## monoclinic Sr2Pd3Si2 (C2/m, #12)
ML-DFT-r2SCAN results
elastic stiffness C44: 40.4 GPa

## trigonal CoAu5Ga6 (P3m1, #156)
ML-DFT-r2SCAN results
√⟨v_F²⟩: 7.48 ×10⁵ m/s

## ZnCN2 (R-3m)
ML-DFT-r2SCAN results
electron polaron effective mass: 1.10 m_e

## cubic LiGdS2 (Pn-3, #201)
ML-DFT-r2SCAN results
energy gain of the FM state over the most stable alternative spin configuration: -1 meV per magnetic atom

## monoclinic Ag3(AsF6)Cl2 (C2/m, #12)
ML-r2SCAN+rVV10 results
E_CB2 − E_CB1: 2.37 eV

## trigonal BaZnS2 (P3m1, #156)
ML-DFT-r2SCAN results
total magnetic moment per atom: 0.000 Bohr magnetons per atom

## MgBi(BO3)2 (R-3)
ML-DFT-r2SCAN results
phonon contribution to the Helmholtz free energy (T = 200 K): 84.0 meV atom⁻¹

## YRu3Si2 (C2/m)
ML-DFT-r2SCAN results
reflectance (λ = 633 nm): 54.0 %